Estimates, from a fitted model

Table. ML-estimated volume per atom [Å³].
K2Sm2P3F23 is 14.91
K3Eu(AsO4)2 is 15.87
sodium yttrium lanthanum sulfide Na3Y3La4S12 is 24.3
ZnFeAs (Pnma) is 14.76
intermetallic Na1.5Rh0.5PbAu (F-43m) is 22.2
niobium lithium copper oxide NbLi4CuO6 is 9.01
CSF7 is 14.29
SrGaAgS2.76Se0.24 is 22.6
V6NiH16Cu4B4O14 is 8.45
NaZrSi2O6 is 12.28
intermetallic Gd4ErV2 is 26.6
K3Na8MgSe6N2O36 is 15.03
lithium tantalum selenide Li3TaSe4 is 26.2
Na3WBrO4 is 17.62
HgC5Cl2OBr2F3 is 19.38
VAgHg2O4 is 15.00
B3O12TaZn5 is 10.93
neodymium selenide Nd3Se4 is 25.2
magnesium copper sulfide MgCu2S2 is 15.92
SrHo2PtO5 is 13.37
CsTi2P3O12 is 13.52
AsPt4 is 15.35
PrCa5BrO11 is 14.11
ScSeF is 19.14